Surrogate-model predictions

We ran estimated HSE06 on the nearest-neighbour configuration of a single K atom replacing Zr and La at a site normally held by Zr in monoclinic ZrO2 and found that its binding energy of the complex formed via K_Zr(+1) + La_Zr(0) → K_Zr–La_Zr(+1) is 0.57 eV.